Estimates for ideal, clean interfaces

ML-estimated r2SCAN+rVV10 predicts that the cubic ZrO₂(111)/hexagonal SrIn₂P₂(0001) interface has a work of separation of 0.9 J/m².
ML-estimated r2SCAN+rVV10 gives the rhombohedral NaInSe₂(101̄4)/zinc-blende ZnTe(110) interface a work of separation of 0.4 J/m².
ML-estimated r2SCAN+rVV10 predicts that the tetragonal Ta₅Si₃(110)/tetragonal PdHg(101) interface has a work of separation of 3.21 J/m².
ML-estimated r2SCAN+rVV10 predicts that the AlB2-type ThNi₂(101̄1)/hexagonal Ru(0001) interface has a work of separation of 4 J/m².